At the ML-r2SCAN with HSE06 band edges level, Sb_Ge in ZnGeP2 (I-42d, #122) (remark: further charges may be stable) shows a transition level above valence band (+1/0) of 1.51 eV.
According to ML-r2SCAN with HSE06 band edges, Te on Hg's site in CdHgTe2 (Pna21) (remark: further charges may be stable) has a transition level above valence band (+1/0) of 0.24 eV.
At the ML-hybrid DFT (HSE06) level, F_O in xenotime TbPO4 (remark: further charges may be stable; 4f levels left out) shows a transition level above valence band (+1/0) of 4.85 eV.
At the ML-r2SCAN with HSE06 band edges level, Cl on S's site in BiIrS (P213) (remark: further charges may be stable) shows a transition level above valence band (+1/0) of 1.38 eV.
According to ML-hybrid DFT (HSE06), V_H in P14H13N5O5 (P-1, #2) (remark: further charges may be stable) has a transition level above valence band (+1/0) of 1.11 eV.
At the ML-r2SCAN+rVV10 with HSE06 band edges level, Zr_Mg in BaMg2P2 (P-3m1, #164) (remark: further charges may be stable) shows a transition level above valence band (+1/0) of 1.67 eV.
According to ML-r2SCAN with HSE06 band edges, Mo_Nb in Nb2O5 (C2/c, #15) (remark: further charges may be stable) has a transition level above valence band (+1/0) of 3.15 eV.
According to ML-hybrid DFT (HSE06), Mn_In in InAlN2 (Pna21, #33) (remark: further charges may be stable) has a transition level above valence band (+1/0) of 0.87 eV.
At the ML-hybrid DFT (HSE06) level, As vacancy in Sr3As14 (P21/c) (remark: further charges may be stable) shows a transition level above valence band (+1/0) of 0.93 eV.
At the ML-r2SCAN with HSE06 band edges level, Sb_Sn in Ca2TiSnSi2O10 (P-1, #2) (remark: further charges may be stable) shows a transition level above valence band (+1/0) of 3.91 eV.
According to ML-r2SCAN+rVV10 with HSE06 band edges, Ca_Cd in CdTe (P6422, #181) (remark: further charges may be stable) has a transition level above valence band (+1/0) of 0.01 eV.
According to ML-hybrid DFT (HSE06), La_Ca in CaF2 (Fm-3m, #225) (remark: further charges may be stable) has a transition level above valence band (+1/0) of 8.41 eV.
At the ML-hybrid DFT (HSE06) level, Cr_Al in InAl2P3 (Cc, #9) (remark: further charges may be stable) shows a transition level above valence band (+1/0) of 0.42 eV.
At the ML-DD-RSH-CAM level, Cl on Se's site in BeSe (F-43m) (remark: further charges may be stable) shows a transition level above valence band (+1/0) of 3.76 eV.
At the ML-r2SCAN with HSE06 band edges level, Zr_Sc in Sc2SeS2 (Immm, #71) (remark: further charges may be stable) shows a transition level above valence band (+1/0) of 1.94 eV.
According to ML-r2SCAN+rVV10 with HSE06 band edges, O_Zn in Mg7ZnO8 (F-43m, #216) (remark: further charges may be stable) has a transition level above valence band (+1/0) of 1.35 eV.
According to ML-r2SCAN with HSE06 band edges, Zr_Tb in Pd2Tb2O7 (Fd-3m, #227) (remark: further charges may be stable; 4f levels left out) has a transition level above valence band (+1/0) of 2.01 eV.
According to ML-r2SCAN with HSE06 band edges, Mg_Zn in Zn2Ge2As3P (C2, #5) (remark: further charges may be stable) has a transition level above valence band (+1/0) of 0.01 eV.
According to ML-hybrid DFT (HSE06), V_Ge in Sr2GeTe2Se2 (P21/m, #11) (remark: further charges may be stable) has a transition level above valence band (+1/0) of 0.52 eV.
At the ML-hybrid DFT (HSE06) level, Fe_Li in Li6NBr3 (Ibca, #73) (remark: further charges may be stable) shows a transition level above valence band (+1/0) of 2.32 eV.
According to ML-hybrid DFT (HSE06), F_O in Mg4Sb2O9 (P-3c1, #165) (remark: further charges may be stable) has a transition level above valence band (+1/0) of 4.21 eV.
According to ML-r2SCAN with HSE06 band edges, V_F in BaYF5 (P4/mmm, #123) (remark: further charges may be stable) has a transition level above valence band (+1/0) of 7.49 eV.
According to ML-DD-RSH-CAM, Br on S's site in BaPd2S4 (P21/m) (remark: further charges may be stable) has a transition level above valence band (+1/0) of 0.75 eV.
At the ML-hybrid DFT (HSE06) level, Mg_Cu in CuBO2 (I-42d, #122) (remark: further charges may be stable) shows a transition level above valence band (+1/0) of 2.94 eV.
At the ML-r2SCAN+rVV10 with HSE06 band edges level, Y on Ag's site in AgYTe2 (I-42d) (remark: further charges may be stable) shows a transition level above valence band (+1/0) of 1.64 eV.
At the ML-r2SCAN+rVV10 with HSE06 band edges level, Mn_Te in Y2Mn2Te5 (Immm, #71) (remark: further charges may be stable) shows a transition level above valence band (+1/0) of 0.61 eV.
According to ML-DD-RSH-CAM, Fe_Zn in ZnO (P63mc, #186) (remark: further charges may be stable) has a transition level above valence band (+1/0) of 3.20 eV.
At the ML-r2SCAN+rVV10 with HSE06 band edges level, Br_Se in InSe (P63/mmc, #194) (remark: further charges may be stable) shows a transition level above valence band (+1/0) of 1.17 eV.
At the ML-DD-RSH-CAM level, H_i in RuBiSe (P21/c, #14) (remark: further charges may be stable) shows a transition level above valence band (+1/0) of 0.83 eV.
At the ML-r2SCAN with HSE06 band edges level, interstitial H in MgZn2N2 (P-3m1) (remark: further charges may be stable) shows a transition level above valence band (+1/0) of 1.42 eV.
According to ML-hybrid DFT (HSE06), V_O in MnHC2O3 (P2/m, #10) (remark: further charges may be stable) has a transition level above valence band (+1/0) of 1.03 eV.
According to ML-r2SCAN with HSE06 band edges, Ni_Mg in Mg2Zn2Se3S (P-62m, #189) (remark: further charges may be stable) has a transition level above valence band (+1/0) of 0.35 eV.